Estimated by a model fitted to DFT

* C (Fd-3m), Cr on C's site next to S on C's site: estimated HSE06 (remark: shallow levels aren't counted) transition level above valence band (+1/0) 3.28 eV
* rutile TiO2 (P42/mnm), As on O's site next to Si on Ti's site: ML-estimated HSE06 (remark: shallow levels aren't counted) transition level above valence band (+3/+1) 1.97 eV